The numbers that follow are not calculations or measurements: all are machine-learned estimates of what the specified method would give. Some random noise has been added.

Turning to Cu on Al's site next to interstitial Cu in α-Al2O3 (R-3c), the ML-HSE06 E_bind (energy released on pairing) for neutral defects amounts to about 6.6 eV.
Method: ML-r²SCAN; property: relaxed interfacial work of separation; structure: an interface holding N at a dose of 5.3e14 cm^-2 between Pt(001) and baddeleyite-type HfO$_2$(-111) (remark: not checked against measurements); value: 0.8 J/m2.
For the binding energy (positive if they attract) (between neutral defects) of Ru_Be–Nb_i in wurtzite beryllia, ML-HSE06 yields about 4.2 eV.
The ML-HSE06 data give the E_b (positive means attraction) for neutral pair from neutral constituents for a gallium-on-silicon substitution next to an interstitial vanadium atom in zinc-blende SiGe (ordered arrangement of the alloy atoms) as 1.5 eV.
For a single AlCV defect in diamond-cubic germanium (Fd-3m), the ML-HSE06 total binding energy (fully separated minus clustered, neutral charge states throughout) is about 0.4 eV.
For the H-O pair (H_{i}–O_{i}) in rhombohedral LaAlO3, ML-HSE06 gives the binding energy (positive if they attract) (between neutral defects) as about 3.28 eV.
ML-r²SCAN interfacial work of separation (both surfaces relaxed, impurity retained by the one that binds it more strongly) for the Ag(111)/TaN-terminated Ta$_2$N(-12-11) interface with 11.8 atoms/nm² of F (remark: not checked against measurements): 0.1 J/m2.
In the ML-r2SCAN+rVV10 description of SnO$_2$(101) coated with Sn(100), with Cr at a coverage of 0.58 ML at the boundary (remark: this method failed a lab check: a work of adhesion's change between two substrates), the relaxed work of separation (cost per unit area of detaching the film, with the impurity on the more favourable face) is 1.0 J/m2.
ML-HSE06 overall cluster binding energy (all species neutral, positive when more stable than the fully separated parts) for a complex of one vacancy and one Ga and one In on adjoining lattice sites in elemental silicon: 3.1 eV.
The dopant segregation energy obtained with ML-r²SCAN for one P atom in place of a host Si atom at the Si(001) face beneath a layer of a-Si$_{0.7}$Ge$_{0.3}$O$_2$ (remark: an idealized interface; a learned potential made the glass) is -0.6 eV.
The short answer is that the ML-HSE06 Eb (isolated defects minus complex) for neutral pair from neutral constituents for interstitial F next to interstitial vanadium in tetragonal SrTiO3 (I4/mcm) is 3.6 eV.
For a system consisting of the NiAl(110)/Ta-terminated Ta$_2$B(001) junction incorporating O at 3/4 monolayer coverage (remark: not checked against measurements), the ML-r²SCAN work of separation (relaxed, with the impurity staying on whichever surface gives the lower energy) is 0.9 J/m2.
Entry for Zn at a site normally held by Ge placed at the Cd (hcp)-on-Ge(001) interface (remark: an idealized interface): ML-r²SCAN interfacial dopant segregation energy = -0.9 eV.
Q: What is the ML-HSE06 E_bind (positive if bound) for neutral pair from neutral constituents for a complex of cadmium replacing germanium and cobalt replacing silicon in zinc-blende Si0.5Ge0.5 (an ordered alloy)? A: about 0.4 eV.
Entry for a single Zr interstitial attached to a vacant site bordered by one Al in substitutional positions in diamond cubic Si (Fd-3m) (remark: all defects neutral): ML-HSE06 interstitial trapping energy = about 3.1 eV.
For the binding energy (positive if they attract) (between neutral defects) for interstitial Fe next to interstitial Zn in zinc-blende ZnSe (F-43m), the ML-HSE06 value is 1.3 eV.
In the case of ErSi on Ge(110) with substitutional Se on the Ge site at the interface (remark: an idealized interface), the segregation energy (dopant energy at the best interface site minus that inside the semiconductor) from ML-r²SCAN is -3.16 eV.
Using ML-r²SCAN, we find that the relaxed adhesion energy (work per area to split the interface, minimized over which surface keeps the impurity) for the Ag(111)-on-CoSi$_2$(111) interface carrying an amount of C equivalent to 0.75 ML (remark: not checked against measurements) is 0.5 J/m2.
